1. InAs/Zn0.5Cd0.5S0.125Se0.4375Te0.4375 on InAs(001): ML-HSE06 + SOC (remark: this method failed a lab check) electron barrier from the first layer into the second 0.74 eV
2. Pd2PtAl intermetallic (I4/mcm, No. 140): ML-r2SCAN shear modulus 59 GPa